# Approximate values from a learned model for real and hypothetical materials

crystal & space group & system & functional & remark & (+1/0) CTL above the VBM [eV] \\
\hline
La2Se3 & Fddd & interstitial La & ML-r2SCAN with HSE06 band edges & further charges may be stable & 2.32 \\
CdSnF$_{6}$ & R-3, rhombohedral & nitrogen incorporated on the tin sublattice (N$_{\mathrm{Sn}}$) & ML-r2SCAN with HSE06 band edges & further charges may be stable & 2.77 \\
SrO & Fm-3m, cubic & fluorine incorporated on the oxygen sublattice (F$_{\mathrm{O}}$) & ML-DD-RSH-CAM & further charges may be stable & 6.17 \\
BiMgVO$_{5}$ & P2$_{1}$/c, monoclinic & chlorine incorporated on the oxygen sublattice (Cl$_{\mathrm{O}}$) & ML-r2SCAN with HSE06 band edges & further charges may be stable & 3.01 \\
Cu$_{2}$CdGeTe$_{2}$Se$_{2}$ & Fmm2, orthorhombic & bismuth incorporated on the germanium sublattice (Bi$_{\mathrm{Ge}}$) & ML-r2SCAN+rVV10 with HSE06 band edges & further charges may be stable & 0.40 \\
kesterite Ag$_{2}$ZnGeSe$_{4}$ & - & antimony incorporated on the germanium sublattice (Sb$_{\mathrm{Ge}}$) & ML-r2SCAN with HSE06 band edges & further charges may be stable & 0.91 \\
SrSc2Si3O10 & P21/m & La on Sr's site & ML-HSE06 & further charges may be stable & 5.80 \\
CaHf4O9 & Pmmn & interstitial Hf & ML-HSE06 & further charges may be stable & 4.86 \\